# Machine-learning estimates for materials that may not exist (not simulated directly)

[ML-DFT (r2SCAN)] amorphous B74Ti13Pb13 oxide (remark: a learned potential made the glass): static relative permittivity = 7.7